Machine-learning estimates, not calculations

- Pmmn Cu3Ge(100) on Pm-3m TmTl(111): ML-r2SCAN+rVV10 work of separation W_sep 2.18 J/m²